1. Sn₄Zn₃BeTi₆Sc₂O₂₄ (space group R3): ML-r2SCAN+U (remark: without LO-TO splitting) highest Γ-point phonon frequency 819 cm⁻¹
2. Sn₇MnO₁₆ (space group R3̄): ML-PBEsol+U (remark: without LO-TO splitting) highest Γ-point phonon frequency 741 cm⁻¹
3. NaSbSeS (space group R3m): ML-r²SCAN (remark: without LO-TO splitting) highest Γ-point phonon frequency 248 cm⁻¹
4. Y3InRh4O12 (space group Pbam): ML-r²SCAN (remark: without LO-TO splitting) highest Γ-point phonon frequency 663 cm⁻¹
5. Rb₃CeP₃H₁₃C₆O₁₉ (space group P2₁): ML-r²SCAN (remark: without LO-TO splitting) highest Γ-point phonon frequency 3439 cm⁻¹
6. Hg₂LaH₇ (space group P4₁2₁2): ML-r²SCAN (remark: without LO-TO splitting) highest Γ-point phonon frequency 1743 cm⁻¹
7. Cr₃La₂CaF₁₄ (space group P3m1): ML-r²SCAN (remark: without LO-TO splitting) highest Γ-point phonon frequency 544 cm⁻¹
8. Al₂K₂GeTeO₉ (space group P2₁/m): ML-HSE (remark: without LO-TO splitting) highest Γ-point phonon frequency 899 cm⁻¹